cubic LaAs3O6 [No. 206], diffusion of interstitial lanthanum, ion charge: 3, path: the easiest by ML-HSE06 on a learned potential's paths => activation barrier for hopping 1.37 eV
CuPd(110) deposited on MgF2(100) (rutile structure) by ML-r²SCAN+rVV10 with HSE06 band edges => Schottky barrier to the conduction band 2.96 eV
trigonal TlCaScBr6 [No. 163] by ML-r²SCAN+rVV10 (remark: without LO-TO splitting) => ω_max(Γ) 275 cm^-1
cubic CsPbCl3(100) contacted by cubic RuAl(110) by ML-r²SCAN+rVV10 with HSE06 band edges (remark: this method failed a lab check) => Schottky barrier to the conduction band 0.89 eV